Surrogate-model predictions

| crystal | symmetry | system | method | result |
|---|---|---|---|---|
| 4H-SiC | P63mc | P-on-C substitution as a nearest neighbour of the Cu interstitial | surrogate HSE06 | pair binding energy (P_C(+1) + Cu_i(-1) → P_C–Cu_i(0)) 0.77 eV |
| monoclinic ZrO2 | P21/c | substitutional Zn on the Zr sublattice beside Ti on the Zr site | ML-estimated HSE06 | binding energy (positive if they attract) (Ti_Zr(+2) + Zn_Zr(+1) → Ti_Zr–Zn_Zr(+3)) 0.12 eV |
| InGaZnO4 | P2/m | Y on Zn's site next to interstitial O, an ordered alloy | ML-predicted HSE06 | energy gain upon Y_Zn(+1) + O_i(0) → Y_Zn–O_i(+1) 0.26 eV |
| zinc-blende SiGe | F-43m | nearest-neighbor pair of Be at a Ge site and a Be_Ge substitution, an ordered alloy | ML-HSE06 | binding energy (positive if they attract) (between neutral defects) -0.23 eV |